Properties predicted by machine learning for possibly hypothetical materials (not calculations):

[an ML model of a dielectric-dependent hybrid + spin-orbit coupling] PbHfO3/YLuO3 heterostructure on SrSnO3(001) (remark: this method failed a lab check): E_v(PbHfO3) - E_v(YLuO3) = 0.28 eV